Properties predicted by machine learning for possibly hypothetical materials.

Q: What does ML-r²SCAN give for Ca$_2$GaO$_5$B (space group Ima2)?
A: The bulk modulus B$_0$ is 134 GPa.